crystal; symmetry; case; theory; remark; result
amorphous (HfO2)0.913(P2O5)0.087; -; -; ML-r2SCAN with HSE06's shift; "a learned potential made the glass; this method failed a lab check"; predicted Tauc gap 5.65 eV
Al2O3 with a crystalline MgIr metal gate; -; -; ML-r2SCAN; "a learned potential made the glass; this method failed a lab check"; effective work function (EWF) 4.06 eV
amorphous (MgO)0.5(Al2O3)0.163(SiO2)0.198(TiO2)0.14; -; -; ML-r2SCAN; a learned potential made the glass; predicted band gap Eg including band-tail states 3.46 eV
RbBa7Sc4P4O24; P-4m2; Vac_O⁰, under oxygen-rich conditions; ML-r2SCAN; -; energy of formation 0.07 eV
Cd(0001) on Li2SiO3(100) (lithium metasilicate structure); -; -; ML-r2SCAN+rVV10; this method failed a lab check; interface separation energy 0.37 J/m^2
YAl0.5Sc0.5O3/CaSnO3 on NdGaO3(001); -; -; an ML model of a dielectric-dependent hybrid + SOC; this method failed a lab check; valence band offset of the first layer with respect to the second layer 0.74 eV
Ga(010) on SnO2(101) (rutile structure); -; -; ML-r2SCAN+rVV10; this method failed a lab check; interface separation energy 1.89 J/m^2
Zr3Zn(111); Pm-3m; -; ML-r2SCAN+rVV10; -; surface energy 1.92 J/m^2
CsZnS4; P212121; -; ML-r2SCAN+rVV10; without LO-TO splitting; highest-frequency Γ mode without LO–TO splitting 506 1/cm
GeAs2O7; C2; -; ML-r2SCAN+rVV10; -; shear modulus 55 GPa
Sr3Ca2Ho4Lu6Te12O8; P-1; -; ML-r2SCAN+rVV10, without spin-orbit coupling, over all directions; -; conduction-band effective mass 0.72 m₀
monolayer GaSe on VS2; -; -; ML-r2SCAN+rVV10 with HSE06 band edges; this method failed a lab check; Ec − EF at the interface 2.08 eV
cubic GeTe (100) on top of InSb (110); -; -; ML-r2SCAN+rVV10 with HSE06 band edges; -; valence band offset of the film with respect to the substrate 0.30 eV
Ag3In; I4/mmm; (101) surface; ML-r2SCAN; -; E_vac − EF 4.23 eV
bismuth oxysulphide; C2/c; O_i, in the growth environment that most promotes this defect; ML-r2SCAN+rVV10 with HSE06 band edges; further charges may be stable; defect formation energy with EF halfway between the VBM and CBM 1.03 eV
Lu6Cd2Te6Se2S3; P2221; -; ML-r2SCAN; without LO-TO splitting; highest-frequency Γ mode without LO–TO splitting 294 1/cm
monoclinic strontium metaniobate; -; -; ML-r2SCAN; -; optical dielectric constant calculated with r2SCAN 4.74
amorphous (ZnO)0.739(Al2O3)0.136(SiO2)0.125; -; -; ML-r2SCAN; a learned potential made the glass; static relative permittivity 10.2
I4/mcm CuAl2(110) on P63mc InN(10-10), fit 3; -; -; ML-r2SCAN+rVV10 with HSE06 band edges; this method failed a lab check; Ec − EF at the interface -0.77 eV
ordered Cs1.5Rb0.5BaSiO4; P-1; -; ML-r2SCAN; without LO-TO splitting; highest-frequency Γ mode without LO–TO splitting 915 1/cm
Al2O3 with a Pt3Rh metal gate; -; -; ML-r2SCAN; a learned potential made the glass; work of adhesion Wad for rigid separation 1.23 J/m^2
Ba4MgN; C2/m; -; ML-optB86b-vdW; -; E_form -0.28 eV/atom
AsTi3O6; Pmma; -; ML-r2SCAN+U; -; predicted electronic band gap 0.00 eV
Y2SnTe; I41/amd; -; ML-r2SCAN; -; predicted electronic band gap 0.00 eV
NiAs2Ir3F30; Pc; -; ML-r2SCAN+rVV10 and HSE06; -; low-frequency dielectric constant 4.56
TiMn6Sn3GeOs2Pt3; P-3m1; -; ML-r2SCAN; -; predicted electronic band gap 0.00 eV
Ti (0001)/MgAl2O4 (001) interface; -; -; ML-r2SCAN+rVV10; this method failed a lab check; interface separation energy 1.48 J/m^2
C26H29NO6; P1; -; ML-r2SCAN+rVV10; -; predicted electronic band gap 3.18 eV
CsCl-type TbZn; -; Vac_Zn⁰, under zinc-rich conditions; ML-r2SCAN; -; energy of formation 1.29 eV
Fe5Ge3Ni; P63/mcm; -; ML-r2SCAN; -; E_form 0.00 eV/atom
K2TaYAl2V8Si14O46; P1; -; ML-r2SCAN+U+rVV10; -; predicted electronic band gap 0.60 eV
A15 W (100)/Cs2S (100) contact; -; -; ML-r2SCAN+rVV10 with HSE06 band edges; this method failed a lab check; Ec − EF at the interface 1.54 eV